ML estimates for real and hypothetical materials (not calculations).

- Ge₂MoO₁₅SiW₂ [No. 81]: ML-r²SCAN electronic dielectric permittivity εel (r2SCAN meta-GGA) 4.1
- MgO₁₂V₃Y₄ [No. 2]: ML-r²SCAN+U and HSE06 ε∞ 4.7
- GeSb4S7 [P21/m]: ML-r²SCAN and r²SCAN+rVV10 ε∞ 11
- sodium disulfate [No. 36]: ML-r²SCAN electronic dielectric permittivity εel (r2SCAN meta-GGA) 2.2